CoGaMn (space group I4mm, no. 107) by ML-r2SCAN meta-GGA -> compression modulus 142 GPa
BiInSe6Si2 (space group P-31c, no. 163) by ML-r²SCAN+rVV10 -> compression modulus 28.0 GPa
AgAuTe2Tl2 (space group P-6m2, no. 187) by ML-r²SCAN+rVV10 -> compression modulus 37.5 GPa
NP15SbSc16Ti3 (space group C2, no. 5) by ML-r2SCAN meta-GGA -> compression modulus 107 GPa
LiSe3Ta2 (space group P3112, no. 151) by ML-r2SCAN meta-GGA -> compression modulus 92 GPa
Au2Ca5Ge (space group I4/mcm, no. 140) by ML-r2SCAN meta-GGA -> compression modulus 40.5 GPa
Co4Sc2Si7Ti2 (space group C2/m, no. 12) by ML-r2SCAN meta-GGA -> compression modulus 169 GPa
Y2Ni4SnGa3 (space group P-4m2) by ML-r2SCAN meta-GGA -> compression modulus 119 GPa
N6Sc5V (space group C2/m, no. 12) by ML-r2SCAN meta-GGA -> compression modulus 220 GPa
B6Ta4Ti (space group Cmmm, no. 65) by ML-r2SCAN meta-GGA -> compression modulus 293 GPa
Ba3Co4Si4 (space group Immm, no. 71) by ML-r²SCAN+rVV10 -> compression modulus 56 GPa
As2GaRh (space group I-42d, no. 122) by ML-r2SCAN meta-GGA -> compression modulus 102 GPa
AuCu2Zn2 (space group P-3m1, no. 164) by ML-r2SCAN meta-GGA -> compression modulus 129 GPa
Ta4O5F (space group P-42m) by ML-r2SCAN meta-GGA -> compression modulus 226 GPa
Ti4MnP (space group P4/mcc) by ML-r2SCAN meta-GGA -> compression modulus 121 GPa
Cu2GaSc3 (space group P-3, no. 147) by ML-r²SCAN+rVV10 -> compression modulus 93 GPa